Machine-learning estimates for materials that may not exist (not simulated directly)

[ML-DFT-r2SCAN] ScNbO4 (scandium niobate) (I41/amd), temperature: 300: direction-averaged phonon thermal conductivity of the isotopically pure crystal at 300 K from the Boltzmann transport equation with r2SCAN = 2.78 W m-1 K-1
[ML-DFT-r2SCAN] YAl3(BO3)4 (YAB) (R32), at T = 300 K: isotope-pure lattice thermal conductivity (LTC) = 10.1 W m-1 K-1
[ML-DFT-r2SCAN] AlGe2P (R3m), at T = 300 K: isotope-pure lattice thermal conductivity (LTC) = 54 W m-1 K-1
[ML-r2SCAN+rVV10] SnZrSeO3 (Pmn21), at T = 300 K: isotope-pure lattice thermal conductivity (LTC) = 8.0 W m-1 K-1
[ML-r2SCAN+rVV10] KAlS2 (Cc): direction-averaged phonon thermal conductivity of the isotopically pure crystal at 300 K from the Boltzmann transport equation with r2SCAN = 1.17 W m-1 K-1
[ML-r2SCAN+rVV10] ZnTmCsTe3 (Cmcm), at T = 300 K: isotope-pure lattice thermal conductivity (LTC) = 1.20 W m-1 K-1
[ML-DFT-r2SCAN] Mn2Hg2GeS6 (Cc), at 300 K: isotope-pure lattice thermal conductivity (LTC) = 0.57 W m-1 K-1
[ML-DFT-r2SCAN] Be2AgBSe4 (Pmn21), temperature: 300: direction-averaged phonon thermal conductivity of the isotopically pure crystal at 300 K from the Boltzmann transport equation with r2SCAN = 5.0 W m-1 K-1
[ML-r2SCAN+rVV10] InBi3Se6 (R3m): direction-averaged phonon thermal conductivity of the isotopically pure crystal at 300 K from the Boltzmann transport equation with r2SCAN = 1.07 W m-1 K-1
[ML-DFT-r2SCAN] CrTlLiO4 (P63), temperature: 300: direction-averaged phonon thermal conductivity of the isotopically pure crystal at 300 K from the Boltzmann transport equation with r2SCAN = 0.64 W m-1 K-1
[ML-DFT-r2SCAN] SrPb2S3 (Immm), at 300 K: isotope-pure lattice thermal conductivity (LTC) = 1.70 W m-1 K-1
[ML-r2SCAN+rVV10] Ca3SbP (Pccn), temperature: 300: direction-averaged phonon thermal conductivity of the isotopically pure crystal at 300 K from the Boltzmann transport equation with r2SCAN = 1.31 W m-1 K-1
[ML-r2SCAN+U] Mn3Ca4O10 (Pbca), at T = 300 K: isotope-pure lattice thermal conductivity (LTC) = 3.9 W m-1 K-1
[ML-r2SCAN+rVV10] ZrAgRbSe3 (Cmcm), at T = 300 K: isotope-pure lattice thermal conductivity (LTC) = 1.31 W m-1 K-1
[ML-r2SCAN+rVV10] InRbCsSb2 (Pnma), temperature: 300: direction-averaged phonon thermal conductivity of the isotopically pure crystal at 300 K from the Boltzmann transport equation with r2SCAN = 0.284 W m-1 K-1
[ML-r2SCAN+rVV10] Rb2Te (rubidium telluride) (Fm-3m), at T = 300 K: isotope-pure lattice thermal conductivity (LTC) = 1.95 W m-1 K-1